formula	space group	functional	remark	estimated energy band gap [eV]
RaNb4O11	P6322	ML-HSE06	-	4.14
K3LuCdPbBr10	P-1	ML-HSE06	-	4.18
Sm3MnO6	Pca21	ML-HSE06	4f levels left out	2.74
SrMgZnO3	P21/m	ML-HSE06	-	4.11
Sr2YLa2CrO8	P4/mmm	ML-HSE06	-	3.10
Nb2NiSe4	C2/m	ML-HSE06	-	0.00
CuInCrSe4	C2/m	ML-HSE06	-	0.00
TlRh(PO4)2	P-3	ML-HSE06	-	2.35